{"compound": "cubic palladium (Pd)", "space_group": "Fm-3m, no. 225", "system": "dilute solid solution of titanium", "method": "ML-r2SCAN", "heat of solution from its element [eV]": -3.23}